* YCo2Cd2B in P4/mmm, #123: ML-r2SCAN imaginary dielectric function ε_2 (interband only) at 0.5 eV 51
* Rh3Hg2P in P4_132, #213: ML-r2SCAN imaginary dielectric function ε_2 (interband only) at 0.5 eV 57
* ZrNb6Ge6 in P3m1: ML-r2SCAN imaginary dielectric function ε_2 (interband only) at 0.5 eV 71
* PtCo3Zn4 in P4/mmm: ML-r2SCAN imaginary dielectric function ε_2 (interband only) at 0.5 eV 61
* Co3Pd2Pt2 in Pm-3, #200: ML-r2SCAN imaginary dielectric function ε_2 (interband only) at 0.5 eV 92
* Sc4Ga3Cu2Ag3Au3 in C2/m, #12: ML-r2SCAN imaginary dielectric function ε_2 (interband only) at 0.5 eV 59
* Co3Mg in I4/mmm, #139: ML-r2SCAN imaginary dielectric function ε_2 (interband only) at 0.5 eV 60
* MgIn2GaSn in Imm2: ML-r2SCAN imaginary dielectric function ε_2 (interband only) at 0.5 eV 136
* Zr3Pd4Si4 in Immm: ML-r2SCAN imaginary dielectric function ε_2 (interband only) at 0.5 eV 47
* YSc3 in Pmmm, #47: ML-r2SCAN imaginary dielectric function ε_2 (interband only) at 0.5 eV 40.0
* Mg3Ge4 in Cmcm, #63: ML-r2SCAN imaginary dielectric function ε_2 (interband only) at 0.5 eV 48
* Ca3Si4Pd10Pt in C2/m, #12: ML-r2SCAN imaginary dielectric function ε_2 (interband only) at 0.5 eV 80
* NiRh4Pt5 in Pmmm: ML-r2SCAN imaginary dielectric function ε_2 (interband only) at 0.5 eV 196
* Si6TaO8 in Fm-3m, #225: ML-r2SCAN imaginary dielectric function ε_2 (interband only) at 0.5 eV 1.79
* CaY4Pt5 in P4/mmm: ML-r2SCAN imaginary dielectric function ε_2 (interband only) at 0.5 eV 16.6
* La8Bi4PCN4 in C222, #21: ML-r²SCAN+rVV10 imaginary dielectric function ε_2 (interband only) at 0.5 eV 10.1
* Ca2Ir2GaGe3 in Cm: ML-r2SCAN imaginary dielectric function ε_2 (interband only) at 0.5 eV 44.8
* Ho3Mn10Al2Si7Ru in R-3m: ML-r2SCAN imaginary dielectric function ε_2 (interband only) at 0.5 eV 55
* ZrPdZn in P6_3/mmc, #194: ML-r2SCAN imaginary dielectric function ε_2 (interband only) at 0.5 eV 57
* Hf3Al8C12N4 in P-3m1, #164: ML-r2SCAN imaginary dielectric function ε_2 (interband only) at 0.5 eV 4.8
* LaIn2S4 in Cmcm, #63: ML-r2SCAN imaginary dielectric function ε_2 (interband only) at 0.5 eV 6.8
* FeIn4Cu in Pmmm, #47: ML-r2SCAN imaginary dielectric function ε_2 (interband only) at 0.5 eV 85
* Ta2Tl3Cr4In3Rh2 in Pm, #6: ML-r2SCAN imaginary dielectric function ε_2 (interband only) at 0.5 eV 39.9
* ScCr2Zn in P4mm, #99: ML-r2SCAN imaginary dielectric function ε_2 (interband only) at 0.5 eV 30.1